Within an ML model of a dielectric-dependent hybrid with spin–orbit coupling, the β-Al1.25In0.25Ga0.5O3/β-Al0.75Ga1.25O3 heterojunction grown on β-Al1.25Ga0.75O3(−201) (remark: this method failed a lab check) is found to have a CBO (second layer − the first layer) of -0.11 eV.

Within ML-r2SCAN+rVV10, P63/mmc Pm(0001) on I-4 Ni3P(110) (remark: this method failed a lab check) is found to have a work of separation (WoS) of 3.16 J/m^2.

Within ML-r2SCAN with HSE06 band edges, an As-for-K substitution (As_K) in C2H3KN8O2 in P1, triclinic (in the growth that favours it most) (remark: further charges may be stable) is found to have an energy of defect formation with the Fermi level at the gap centre of 3.18 eV.

Within ML-r2SCAN, Ir4Sn3Ge in Pca2_1, orthorhombic is found to have an E_form of -0.23 eV per atom.